{"compound": "Ta2In2Cu8SnW6", "space_group": "I4/mmm", "system": "(001)-oriented surface", "method": "ML-r2SCAN meta-GGA", "WF [eV]": 4.2}